Machine-learning estimates for known or invented materials:

ML-DFT (r2SCAN) run on Nb3MnRu4 [Pmmm] finished: bulk modulus = 232 GPa
ML-r2SCAN+rVV10 run on Ba3Na6SnS3I20 [C2] finished: bulk modulus = 13.0 GPa
ML-DFT (PBEsol) run on Ti5Co2AlC5 [P4/mmm] finished: bulk modulus = 227 GPa
ML-DFT (r2SCAN) run on Th9FeCu2As15S6 [C2/m] finished: bulk modulus = 95 GPa
ML-DFT (r2SCAN) run on Tl2RhF6 [I4/mmm] finished: bulk modulus = 31.8 GPa
ML-r2SCAN+rVV10 run on CsCOF3 [P21/c] finished: bulk modulus = 17.8 GPa
ML-DFT (r2SCAN) run on W5ON3 [R3m] finished: bulk modulus = 350 GPa
ML-r2SCAN+rVV10 run on C30H20Cl2 [P-1] finished: bulk modulus = 12.1 GPa